Estimated by a model fitted to DFT

surrogate r²SCAN predicts that Ta migration by the vacancy mechanism in GaP (F-43m) (zinc-blende, on Ga's site, paired with a vacancy of Ga, charge -1) has a migration barrier of 2.16 eV.
estimated HSE06 gives Au migration by the interstitial mechanism in Ga2O3 (C2/m) (β-phase, charge +3) a migration barrier of 1.14 eV.
ML-predicted r²SCAN predicts that tungsten diffusing interstitially in bixbyite Sc2O3 (charge state +3) has a migration barrier of 2.4 eV.
estimated r²SCAN predicts that As migration by the vacancy mechanism in ZrO2 (P21/c) (monoclinic, on O's site, paired with a vacancy of O, charge +1) has a migration barrier of 2.62 eV.
ML-predicted HSE06 predicts that chromium diffusing interstitially in α-quartz GeO2 (charge state 0) has a migration barrier of 0.81 eV.
estimated r²SCAN gives V_C-mediated Co_C diffusion in diamond-cubic C (charge state -1) a migration barrier of 7.59 eV.
ML-r²SCAN gives bromine diffusing interstitially in wurtzite ZnO (charge state +3) a migration barrier of 0.96 eV.
ML-predicted HSE06 gives manganese diffusing interstitially in zinc-blende ZnTe (charge state +2) a migration barrier of 0.71 eV.
surrogate r²SCAN gives silicon diffusing interstitially in rhombohedral YOF (charge state +4) a migration barrier of 2.22 eV.
ML-HSE06 gives tungsten diffusing interstitially in 3C-SiC (charge state +2) a migration barrier of 2.18 eV.
surrogate r²SCAN gives Cd migration by the vacancy mechanism in Al2O3 (R-3c) (corundum, on Al's site, paired with a vacancy of Al, charge -4) a migration barrier of 2.48 eV.
estimated r²SCAN gives vanadium diffusing interstitially in zinc-blende GaAs (charge state +1) a migration barrier of 0.95 eV.
ML-estimated r²SCAN gives Ge migration by the interstitial mechanism in YF3 (Pnma) (orthorhombic, charge +2) a migration barrier of 1.35 eV.
estimated r²SCAN gives silicon diffusing interstitially in tetragonal SnO (charge state -2) a migration barrier of 0.85 eV.
ML-predicted r²SCAN gives Ru migration by the interstitial mechanism in ZnSe (F-43m) (zinc-blende, charge 0) a migration barrier of 0.89 eV.
ML-HSE06 gives copper diffusing interstitially in zircon-type HfSiO4 (charge state 0) a migration barrier of 0.19 eV.
ML-r²SCAN gives manganese diffusing interstitially in ordered zinc-blende InGaAs2 (charge state +1) a migration barrier of 0.4 eV.
estimated r²SCAN predicts that bromine diffusing interstitially in α-quartz SiO2 (charge state -1) has a migration barrier of 0.24 eV.
ML-predicted r²SCAN gives S migration by the interstitial mechanism in LiTaO3 (R3c) (rhombohedral, charge +2) a migration barrier of 1.17 eV.
ML-estimated r²SCAN gives V_Si-mediated Re_Si diffusion in fluorite-type CoSi2 a migration barrier of 2.44 eV.
estimated HSE06 predicts that Pt migration by the interstitial mechanism in ZnS (F-43m) (zinc-blende, charge +2) has a migration barrier of 1.02 eV.